Wherever a method is named below, the value is a machine-learned estimate of what it would give, not a calculation or measurement. Some random noise has been added.

Checked the ML-HSE06 total binding energy (fully separated minus clustered, neutral charge states throughout) for a vacancy with one C and two Te on neighbouring lattice sites in Si (Fd-3m) and got 6.32 eV.
For O on the Ge sublattice and the Bi-on-Ge substitution side by side in Ge (remark: all defects neutral), the binding energy at the ML-HSE06 level of theory is about 1.5 eV.
In the case of the Au(111)/Ti-ended aluminium diboride-type TiB2(0001) interface with a sheet density of 1.3e15 B atoms per cm² (remark: not checked against measurements), the film-substrate work of separation (including relaxation, with the impurity remaining on the surface where it is more stable) from ML-r2SCAN is 2.3 J/m2.
When a pair of adjacent defects in tetragonal SrTiO3 comprising one Sc atom in place of a host Ti atom and the V_Ti defect is treated with ML-HSE06, the pair binding strength (energy by which the neutral pair lies below its separate neutral constituents) is -1.21 eV.
Here the work of separation after relaxation for Nb(110) on Mo2C(111) (ζ-Fe2N structure) with C at an areal density of 11.2 nm^-2 where the two meet (remark: not checked against measurements) is given by ML-r2SCAN as 2.8 J/m2.
For the total neutral-cluster binding energy of the vacancy-dopant cluster BeN2V in silicon, ML-HSE06 yields 6.4 eV.
Based on ML-HSE06, the overall binding energy for the vacancy-dopant cluster S3AlV in Ge (Fd-3m) (remark: all defects neutral) is estimated at about 6.23 eV.
Within the ML-r2SCAN approximation, the dopant segregation energy (positive if the dopant prefers the semiconductor interior to every interface site) for Zn substituting for Si at the Si(110) face beneath a layer of Ti3Rh5 (remark: an idealized interface) takes the value -2.0 eV.
The ML-r2SCAN+rVV10 number for the relaxed separation work of the Mo(110)/A-type sesquioxide-type La2O3(0001) junction incorporating 14.0 Cr atoms per square nanometre (remark: this method failed a lab check: a work of adhesion's change between two substrates) is 2.34 J/m².
Method: ML-r2SCAN; property: interfacial segregation energy (energy at the preferred interface site, taking the semiconductor interior as zero); structure: a single C interstitial in the interfacial region of Nb3Ge/Si(111) (remark: an idealized interface); value: -3.7 eV.
According to ML-r2SCAN, the relaxed work of adhesion for the Cu(001)/NbC(110) (rock salt structure) boundary decorated with 2.6e14 atoms/cm² of Si (remark: not checked against measurements) equals 2.6 J/m².
Note on the Cu(111)/V2O5(001) (shcherbinaite structure) interface after the addition of C impurities at 9.8e14 cm⁻² (remark: not checked against measurements): separation energy per unit area (after relaxation, impurity kept on the side that minimizes the energy) with ML-r2SCAN is 0.5 J/m².
Using ML-HSE06, we find that the binding energy (cost of moving the two defects far apart, all species neutral) for the Zr_Ge substitutional defect and a single H interstitial side by side in SiGe, ordered as zinc blende (the real alloy is random) is 1.5 eV.
